Machine-learning estimates, not calculations

At the surrogate r2SCAN+rVV10 level, W2B(001) on a ThP(100) substrate shows a work of separation of 3.14 J/m². At the surrogate r2SCAN+rVV10 level, PaN(100) on a Gd2Ti2O7(110) substrate (remark: this method failed a lab check: work of separation) shows a work of separation of 2.07 J/m². At the surrogate r2SCAN+rVV10 level, RuAl(110) on a MgB4(100) substrate (remark: this method failed a lab check: work of separation) shows a work of separation of 2.76 J/m². At the surrogate r2SCAN+rVV10 level, Er(0001) on a K2O(110) substrate (remark: this method failed a lab check: work of separation) shows a work of separation of 1.35 J/m². At the surrogate r2SCAN+rVV10 level, NdPt2(110) on a K2SO4(001) substrate (remark: this method failed a lab check: work of separation) shows a work of separation of 0.93 J/m². According to surrogate r2SCAN+rVV10, ThN(100) on an Y3Ge5(011) substrate has a work of separation of 1.79 J/m². At the surrogate r2SCAN+rVV10 level, Ta-ended tungsten carbide-type TaN(10−11) with a Ca(001) overlayer (remark: this method has passed no lab check, and failed one on pairs that react) shows a work of separation of 2.38 J/m². According to surrogate r2SCAN+rVV10, Pr2O2Te(101) on an AlF3(01-12) substrate has a work of separation of 0.39 J/m². According to surrogate r2SCAN+rVV10, cubic C(100) on a RbI(100) substrate has a work of separation of 0.34 J/m². According to surrogate r2SCAN+rVV10, Hf2Si(001) on a SnSe2(0001) substrate (remark: this method failed a lab check: work of separation) has a work of separation of 3.81 J/m². According to surrogate r2SCAN+rVV10, P63/mmc PtSb(10-10) on Fm-3m LaN(100) (remark: this method failed a lab check: work of separation) has a work of separation of 0.83 J/m². At the surrogate r2SCAN+rVV10 level, Nb2B3(010) on a SrO(100) substrate (remark: this method failed a lab check: work of separation) shows a work of separation of 0.87 J/m².